Estimated by a model fitted to DFT

According to ML-predicted HSE06, Fe on the Al sublattice paired with a single Si atom replacing Al at nearest-neighbour distance in α-Al2O3 (remark: shallow levels aren't counted) has a transition level for +3/+2 relative to the VBM of 0.06 eV.
According to ML-estimated HSE06, the Ga-on-N substitution and substitutional S on the N site on neighbouring sites in wurtzite AlN (remark: shallow levels aren't counted) has a ε(+3/+2) referenced to the valence band edge of 1.04 eV.
At the ML-estimated HSE06 level, the Ni_i defect directly beside O on the Si sublattice in 4H-SiC (P63mc) (remark: shallow levels aren't counted) shows a ε(-1/-2) above the valence band maximum of 2.71 eV.
At the ML-predicted HSE06 level, the nearest-neighbour configuration of one Nb atom in place of a host Hf atom and Ta on the Hf sublattice in monoclinic HfO2 (remark: shallow levels aren't counted) shows a +2/+1 ionization level above the VBM of 3.55 eV.